At the ML-r2SCAN+U level, ULiBrF4 (C2/m) shows an energy separation to the next valence band of the same spin of 0.027 eV.

According to ML-r2SCAN+rVV10, NpCuSbS4 (Imma) has an energy separation to the next valence band of the same spin of 0.045 eV.

At the ML-r2SCAN+rVV10 level, AgMnH2Br8 (Ibca) shows an energy separation to the next valence band of the same spin of 0.023 eV.

At the ML-r2SCAN+U+rVV10 level, Sr3CuCl8 (C2/m) shows an energy separation to the next valence band of the same spin of 0.165 eV.

According to ML-r2SCAN+rVV10, RuO(Se2O5)(SeO3) (Cc) has an energy separation to the next valence band of the same spin of 0.044 eV.

According to ML-r2SCAN+U, CePO3 (P21/c) has an energy separation to the next valence band of the same spin of 0.000 eV.

According to ML-r2SCAN+U+rVV10, Ti14H26CoO20S2 (P-1) has an energy separation to the next valence band of the same spin of 0.066 eV.

At the ML-r2SCAN+U level, AgTiVF6 (C2/c) shows an energy separation to the next valence band of the same spin of 0.002 eV.

At the ML-r2SCAN+rVV10 level, RbReH2Br8 (P-1) shows an energy separation to the next valence band of the same spin of 0.063 eV.

At the ML-r2SCAN level, PuLaBiO6 (P-31c) shows an energy separation to the next valence band of the same spin of 0.014 eV.

According to ML-r2SCAN+U, MoPuK2O6 (R3m) has an energy separation to the next valence band of the same spin of 0.102 eV.

At the ML-r2SCAN+U level, NaUICl4 (C2/m) shows an energy separation to the next valence band of the same spin of 0.024 eV.

According to ML-r2SCAN+U, CrCuTlI6 (C2) has an energy separation to the next valence band of the same spin of 0.067 eV.

According to ML-r2SCAN, CaCu(SO4)2 (P-1) has an energy separation to the next valence band of the same spin of 0.347 eV.

At the ML-r2SCAN level, Os2Ra2Br9F3 (C2/c) shows an energy separation to the next valence band of the same spin of 0.039 eV.

At the ML-r2SCAN+rVV10 level, C8H11BrCuN2O3S (P-1) shows an energy separation to the next valence band of the same spin of 0.100 eV.